ML-DFT (r2SCAN) predicts that hexagonal VOsB2 (space group P-6m2, hexagonal) has a modulus of rigidity of 179 GPa. ML-DFT (r2SCAN) gives the (001) surface of V4Ru5Ga (space group P4/mmm) a specific surface energy of 2.20 J m⁻². ML-hybrid DFT (HSE06) predicts that the Li interstitial (Li_i) in cubic SrSe (space group Fm-3m, cubic) (remark: further charges may be stable) has an ε(+/0) − Ev of 3.04 eV. ML-hybrid DFT (HSE06) predicts that interstitial H in Tl3Sb2AsS2O2 (space group P-4m2) (remark: further charges may be stable) has an ε(+/0) − Ev of 0.91 eV. ML-r2SCAN+rVV10 gives monoclinic Eu2SiSe4 (space group P21, monoclinic) an estimated band gap Eg of 0.44 eV. an ML model of a learned potential gives amorphous Ta49Si43Sr8 oxide a ρ_mass of 4.85 g/cm3. ML-r2SCAN+rVV10 predicts that BaO (100)/BaAu2O4 (100) (remark: this method failed a lab check) has a work of separation W_sep of 1.24 J m⁻². ML-r2SCAN+rVV10 gives the (001) surface plane of orthorhombic RbTl4Cd3Br11 (space group Pnma, orthorhombic) (from the bulk band edges) an E_vac − E_VBM of 6.22 eV. ML-r2SCAN+rVV10 predicts that monoclinic CrSbTe2S2 (space group C2/m, monoclinic) has a Drude plasma frequency of 1.63 eV. ML-DFT (r2SCAN) predicts that a neutral N vacancy in YSc2N3 (space group C2/m) (N-rich) has a ΔEf of 2.94 eV. ML-r2SCAN+rVV10 predicts that trigonal Sr2MgSe3 (space group P-3m1, trigonal) (remark: without LO-TO splitting) has a maximum zone-center phonon frequency (no LO-TO splitting) of 249 cm-1. ML-DFT (r2SCAN) gives Cu and Ni on each other's sites in Ni15CuZn4 (space group P4/mmm) (charge: 0) a close anti-site pair energy of -0.20 eV. ML-DFT (r2SCAN) predicts that a film of Nb3Au2 on GaN (0001) has a γ_int of 1.06 J m⁻². ML-r2SCAN+rVV10 predicts that cubic Rb2Pa2In3Cl14 (space group P213, cubic) has an electron effective mass of 27.0 mₑ. ML-DFT (r2SCAN) gives a crystalline NbTiN2 gate on a-Al2O3, with 4.5 O/nm² at the interface (remark: a learned potential made the glass; this method failed a lab check) an effective metal work function of 5.30 eV. ML-r2SCAN with HSE06 band edges predicts that a film of YRh on CdZnTe2 (001) (remark: this method failed a lab check) has an n-type Schottky barrier height of 0.32 eV. ML-hybrid DFT (HSE06) gives monoclinic CaB2O2(OH)4 (space group C2/c, monoclinic) an ion-clamped dielectric constant of 2.55. ML-r2SCAN+rVV10 gives amorphous Ti–Si–O (30.7 at.% Ti, 2.7 at.% Si and 66.7 at.% O) (remark: a learned potential made the glass) an energy of formation from the elements of -3.26 eV atom⁻¹. ML-DFT (r2SCAN) gives the (010) surface plane of triclinic SrSc6S8 (space group P-1, triclinic) a WF of 2.69 eV. ML-DFT (r2SCAN) predicts that hexagonal Zr3GeB4 (space group P-6m2, hexagonal) has an estimated band gap Eg of 0.00 eV. ML-hybrid DFT (HSE06) predicts that Zr on Lu's site in Lu2SiO5 (space group C2/c) (remark: further charges may be stable) has an ε(0/-) − Ev of 6.25 eV. ML-r2SCAN+rVV10 predicts that monoclinic Cs2US3 (space group C2/m, monoclinic) has an electron effective mass of 7.7 mₑ. ML-DFT (r2SCAN) predicts that triclinic Mg2ZrAlIr2Pd6 (space group P1, triclinic) has an estimated band gap Eg of 0.00 eV. ML-r2SCAN+rVV10 with HSE06 band edges gives AgGaS2 (101) with a V (110) overlayer (remark: this method failed a lab check) an n-type Schottky barrier height of 0.60 eV.